Ba4Be4Ge19 [R3c], (11-20) surface / ML-r2SCAN / surface energy σ: 0.87 J/m²
KBa2RuNb2O9 [P63/mmc] / ML-r2SCAN / G: 92 GPa
Cr₅Si [Pmmn], vacancy-mediated silicon self-diffusion, path: the easiest / ML-r2SCAN on a learned potential's paths / E_mig: 1.65 eV
Ir₃Tl in contact with a-Al₂O₃ / ML-r2SCAN (remark: a learned potential made the glass) / W_sep (unrelaxed): 0.52 J/m²
(102) MgRhIn surface [P4̄m2] / ML-r2SCAN / work function Φ: 4.04 eV
Al₂O₃ [Pbcn], point defect Ti(Al) / ML-r2SCAN with HSE06 band edges (remark: further charges may be stable) / (1+/0) defect level above the top of the valence band: 4.14 eV
Zr₂TiAuO [Cm] / ML-r2SCAN+U (remark: without LO-TO splitting) / highest Γ-point phonon frequency: 456 cm-1
LaScO₃/LaAlₓIn₁₋ₓO₃ (x = 0.25) interface on KTaO₃(001) / an ML model of a dielectric-dependent hybrid + spin-orbit coupling (remark: this method failed a lab check) / barrier height for electrons going from LaScO₃ to LaAl₀.₂₅In₀.₇₅O₃: -0.67 eV
Ac2O2(CN2) [P-3m1], (01-11) surface / ML-r2SCAN+rVV10 / ionisation energy: 4.78 eV
MoSi₃ in contact with a-ZrO₂, with 2 O/nm² at the interface / ML-r2SCAN (remark: a learned potential made the glass) / W_sep (unrelaxed): 2.62 J/m²
CrSbSe₃ [Pnma] / ML-HSE06 / estimated E_gap: 1.17 eV
Rb₄Se₃S₃ [Cmc2₁] / ML-HSE06 / estimated E_gap: 2.00 eV
Ac2Ce3Ag5Te10 [P312] / ML-HSE06 / optical dielectric constant: 8.4
Cu-Fe-Si metallic glass (35 at.% Fe and 7 at.% Si, balance Cu) / ML-r2SCAN (remark: a learned potential made the glass; the modulus is about 15% above a fully relaxed glass's) / tensile modulus: 110 GPa
SrFe₂₁Cu₂S₂₆ [P3₁21] / ML-r2SCAN / G: 22.1 GPa
amorphous silicon barium aluminum zirconium oxide (Si₀.₅₂Ba₀.₂₁Al₀.₁₄Zr₀.₁₃O₁.₇₂) / ML-r2SCAN with HSE06's shift (remark: a learned potential made the glass; this method failed a lab check) / estimated E_g (Tauc): 5.91 eV
RhSbAs [P21/c], Si on As's site, in the growth that favours it most / ML-r2SCAN with HSE06 band edges (remark: further charges may be stable) / formation energy with the Fermi level at midgap: 0.67 eV
Mg₂(BO₃)F [Pnma], point defect Si(B) / ML-HSE06 (remark: further charges may be stable) / (0/1-) defect level above the top of the valence band: 4.13 eV
Mg₂Sc₅Sb₅O₁₆ [F4̄3m] / ML-r2SCAN / m_h: 5.0 m0
TiO2-ended cubic perovskite-type BaTiO₃(001) covered by Ru(0001) / ML-r2SCAN+rVV10 with HSE06 band edges / Φ_Bn: 0.16 eV
Im-3m K(111) on F-43m AlSb(110) / ML-r2SCAN+rVV10 with HSE06 band edges (remark: this method failed a lab check) / Φ_Bn: 0.79 eV
W-Mg metallic glass (39 at.% Mg, balance W) / ML-r2SCAN (remark: a learned potential made the glass) / gravimetric density: 11.15 g/cc
stack with a mixed oxide of indium (50%) and titanium (50%) between amorphous SiO₂ and amorphous HfO₂ / ML-r2SCAN (remark: a learned potential made the glass; this method failed a lab check; the HfO2 is largely crystalline) / V_th shift: -0.092 V
(001) MoPd₂ surface [Cmcm] / ML-r2SCAN / work function Φ: 4.85 eV
Ir₂Pd₅Zn₂ [P4/mmm] / ML-r2SCAN / estimated E_gap: 0.00 eV
(132) CsSr₂TaO₅ surface [Immm] / ML-r2SCAN / ionisation energy: 3.98 eV
SrPdZn₄ [Cmcm] / ML-r2SCAN / electrical resistivity at 300 K: 28.2 uOhm cm
a-Si-Te-Sb (25 at.% Te and 12 at.% Sb, balance Si) / an ML model of a learned potential / specific mass: 4.23 g/cc
GaAs₁₋ₓPₓ (x = 0.25)/CdₓMg₁₋ₓS (x = 0.4375) interface on Al₀.₆₈₇₅Ga₀.₃₁₂₅Sb(001) / ML-HSE06 + spin-orbit coupling (remark: this method failed a lab check) / barrier height for electrons going from GaAs₀.₇₅P₀.₂₅ to Cd₀.₄₃₇₅Mg₀.₅₆₂₅S: 0.53 eV
TlGeSe₃ [Pbca] / ML-r2SCAN / estimated E_gap: 1.42 eV
Ba₂ScV₃Mo₃O₂₀ [P1̄] / ML-r2SCAN+rVV10 / ε_s: 12.7
(101̄1) Ba₃W₂O₉ surface [R3̄m] / ML-r2SCAN / ionisation energy: 5.86 eV